# Approximate values from a learned model for known or invented materials (not first-principles results)

At the ML-r2SCAN+rVV10 level, a neutral vacancy on the S sublattice in WS₂ [R3m, #160] (at the S-rich extreme) shows an energy of formation of 3.25 eV.
At the ML-r²SCAN level, a neutral vacancy on the O sublattice in C₁₈H₈B₂N₄O₄ [P1̄, #2] (at the O-rich extreme) shows an energy of formation of 4.08 eV.
According to ML-r²SCAN, a neutral vacancy on the Ag sublattice in Ti₂AgNa [Cmcm, #63] (at the Ag-rich extreme) has an energy of formation of 1.36 eV.
At the ML-r2SCAN+rVV10 level, a neutral vacancy on the Cu sublattice in SnCu₂GeTe₄ [I4̄2m, #121] (at the Cu-rich extreme) shows an energy of formation of 0.03 eV.
According to ML-r2SCAN+U, a neutral O vacancy in Na2CrO4 [Pnma] (O-rich) has an energy of formation of 3.73 eV.
At the ML-r²SCAN level, a neutral vacancy on the N sublattice in U₃PaMnN₈ [I4mm, #107] (at the N-rich extreme) shows an energy of formation of 0.78 eV.
According to ML-r²SCAN, a neutral vacancy on the P sublattice in Mg₂GeSnP₄ [P2₁, #4] (at the P-rich extreme) has an energy of formation of 2.16 eV.
According to ML-r²SCAN, a neutral vacancy on the Al sublattice in SnAlGd [P6̄m2, #187] (at the Al-rich extreme) has an energy of formation of 0.50 eV.
At the ML-r²SCAN level, a neutral vacancy on the Hf sublattice in In₄Pd₅Hf [P4/mmm, #123] (at the Hf-rich extreme) shows an energy of formation of 1.61 eV.
According to ML-r²SCAN, a neutral vacancy on the Ag sublattice in Ag₃Mn [Cmmm, #65] (at the Ag-rich extreme) has an energy of formation of 0.91 eV.
According to ML-r²SCAN, a neutral vacancy on the Sb sublattice in PtTi₅Sb₃ [P6₃/mcm, #193] (at the Sb-rich extreme) has an energy of formation of 3.25 eV.
At the ML-r²SCAN level, a neutral vacancy on the Sr sublattice in SrAl₂O₇Au₂ [R3̄c, #167] (at the Sr-rich extreme) shows an energy of formation of 10.54 eV.
According to ML-r2SCAN+rVV10, a neutral vacancy on the Al sublattice in InAl₃Cs₁₂Sb₆As₂ [Ibam, #72] (at the Al-rich extreme) has an energy of formation of 2.23 eV.
According to ML-r²SCAN, a neutral vacancy on the C sublattice in V₄GeC₂ [R3̄m, #166] (at the C-rich extreme) has an energy of formation of 1.96 eV.
According to ML-r²SCAN, a neutral vacancy on the Mo sublattice in Mo₂B [Fddd, #70] (at the Mo-rich extreme) has an energy of formation of 2.92 eV.
At the ML-r2SCAN+rVV10 level, a neutral Se vacancy in Y8TeOsPdSe [Pnma] (Se-rich) shows an energy of formation of 4.72 eV.